Machine-learning estimates, not calculations

{"compound": "R-3m NaTmS2(10-14) on P-4m2 AlInP2(001) [zincblende (100)]", "method": "ML-predicted r²SCAN+rVV10", "interfacial work of separation [J/m^2]": 0.88}
{"compound": "Ca(100) [Fm-3m]/SrP(10-10) [P-62m] interface", "method": "ML-predicted r²SCAN+rVV10", "remark": "this method failed a lab check: work of separation", "interfacial work of separation [J/m^2]": 1.15}
{"compound": "Gd2BiO2(101) [I4/mmm]/Rh(100) [Fm-3m] interface", "method": "ML-predicted r²SCAN+rVV10", "interfacial work of separation [J/m^2]": 2.48}
{"compound": "B-terminated MoB2(0001) (rhombohedral MoB2 structure) with a La(111) overlayer", "method": "ML-predicted r²SCAN+rVV10", "remark": "this method has passed no lab check, and failed one on pairs that react", "interfacial work of separation [J/m^2]": 3.9}
{"compound": "Nb3Al2C(100) [P4132]/Mo3Te4(10-11) [R-3] interface", "method": "ML-predicted r²SCAN+rVV10", "interfacial work of separation [J/m^2]": 2.39}
{"compound": "SiS2(010) [Ibam]/Rb2PtS2(001) [Immm] interface", "method": "ML-predicted r²SCAN+rVV10", "interfacial work of separation [J/m^2]": 0.25}
{"compound": "P-6m2 MoP(0001) on Pm-3m Rb3AuO(100)", "method": "ML-predicted r²SCAN+rVV10", "remark": "this method failed a lab check: work of separation", "interfacial work of separation [J/m^2]": 0.95}
{"compound": "P21/m ZrTe3(001) on Pnnm Zr2Se(100)", "method": "ML-predicted r²SCAN+rVV10", "interfacial work of separation [J/m^2]": 1.13}
{"compound": "Al(100) [Fm-3m]/Rh(111) [Fm-3m] interface", "method": "ML-predicted r²SCAN+rVV10", "interfacial work of separation [J/m^2]": 5.02}
{"compound": "TaIrTe4(001) [Pmn21]/Ti(0001) [P63/mmc] interface", "method": "ML-predicted r²SCAN+rVV10", "interfacial work of separation [J/m^2]": 1.79}
{"compound": "SrNbO3(010) [Pnma]/Hf(0001) [P63/mmc] interface", "method": "ML-predicted r²SCAN+rVV10", "interfacial work of separation [J/m^2]": 2.8}
{"compound": "Ru5Si3(110) [Pbam]/CuBr(110) [F-43m] interface", "method": "ML-predicted r²SCAN+rVV10", "remark": "this method failed a lab check: work of separation", "interfacial work of separation [J/m^2]": 1.75}
{"compound": "R-3m NaYS2(10-14) on Fm-3m LiBr(100)", "method": "ML-predicted r²SCAN+rVV10", "interfacial work of separation [J/m^2]": 0.74}
{"compound": "CrB4(100) [Pnnm]/AlGaAs2(001) [P-4m2] [zincblende (100)] interface", "method": "ML-predicted r²SCAN+rVV10", "remark": "this method failed a lab check: work of separation", "interfacial work of separation [J/m^2]": 3.16}
{"compound": "VB(010) [Cmcm]/ScAl3(110) [Pm-3m] interface", "method": "ML-predicted r²SCAN+rVV10", "interfacial work of separation [J/m^2]": 4.21}
{"compound": "PdCu3(100) [Pm-3m]/MoTe2(0001) [P63/mmc] interface", "method": "ML-predicted r²SCAN+rVV10", "remark": "this method failed a lab check: work of separation", "interfacial work of separation [J/m^2]": 1.23}
{"compound": "Ag(100) [Fm-3m]/YB12(111) [Fm-3m] interface", "method": "ML-predicted r²SCAN+rVV10", "interfacial work of separation [J/m^2]": 2.43}
{"compound": "PtSn(10-10) [P63/mmc]/LaAlO3(01-12) [R-3c] interface", "method": "ML-predicted r²SCAN+rVV10", "remark": "this method failed a lab check: work of separation", "interfacial work of separation [J/m^2]": 1.17}
{"compound": "Sc2O2S(0001) [P63/mmc]/CaSnO3(01-12) [R-3] interface", "method": "ML-predicted r²SCAN+rVV10", "interfacial work of separation [J/m^2]": 1.32}
{"compound": "Ta5B6(010) [Cmmm]/Ir(111) [Fm-3m] interface", "method": "ML-predicted r²SCAN+rVV10", "interfacial work of separation [J/m^2]": 6.73}
{"compound": "P63/mmc Al5C3N(0001) on Pmc21 ScAlN2(100) [wurtzite (11-20)]", "method": "ML-predicted r²SCAN+rVV10", "interfacial work of separation [J/m^2]": 1.32}
{"compound": "ZnGa2O4(110) [Fd-3m]/LiH(100) [Fm-3m] interface", "method": "ML-predicted r²SCAN+rVV10", "interfacial work of separation [J/m^2]": 1.11}
{"compound": "Ta2AlC(0001) [P63/mmc]/RuAs2(010) [Pnnm] interface", "method": "ML-predicted r²SCAN+rVV10", "remark": "this method failed a lab check: work of separation", "interfacial work of separation [J/m^2]": 4.37}
{"compound": "NbP(103) [I41md]/Ca3SiO(100) [Pnma] interface", "method": "ML-predicted r²SCAN+rVV10", "remark": "this method failed a lab check: work of separation", "interfacial work of separation [J/m^2]": 1.35}
{"compound": "YGa2(11-20) [P6/mmm]/LaPb3(111) [Pm-3m] interface", "method": "ML-predicted r²SCAN+rVV10", "interfacial work of separation [J/m^2]": 1.59}
{"compound": "Pnma IrGe(101) on I41/amd ThCl4(001)", "method": "ML-predicted r²SCAN+rVV10", "remark": "this method failed a lab check: work of separation", "interfacial work of separation [J/m^2]": 0.53}
{"compound": "P63/mmc V2AlC(0001) on Pm-3m TiRu(110)", "method": "ML-predicted r²SCAN+rVV10", "interfacial work of separation [J/m^2]": 5.54}
{"compound": "Ir3Ge7(100) [Im-3m]/MgPd(100) [Pm-3m] interface", "method": "ML-predicted r²SCAN+rVV10", "interfacial work of separation [J/m^2]": 2.82}
{"compound": "TiAlN2(110) [P4/mmm] [rock salt (100)]/CuAlTe2(001) [I-42d] interface", "method": "ML-predicted r²SCAN+rVV10", "remark": "this method failed a lab check: work of separation", "interfacial work of separation [J/m^2]": 0.65}
{"compound": "Yb(111) [Fm-3m]/Ca3AsN(100) [Pnma] interface", "method": "ML-predicted r²SCAN+rVV10", "remark": "this method failed a lab check: work of separation", "interfacial work of separation [J/m^2]": 0.95}
{"compound": "ZrW2(100) [Fd-3m]/MgSiAs2(001) [I-42d] interface", "method": "ML-predicted r²SCAN+rVV10", "remark": "this method failed a lab check: work of separation", "interfacial work of separation [J/m^2]": 3.39}
{"compound": "CuInSe2(110) [I-42d]/BaTiO3(11-20) [R3m] interface", "method": "ML-predicted r²SCAN+rVV10", "interfacial work of separation [J/m^2]": 1.03}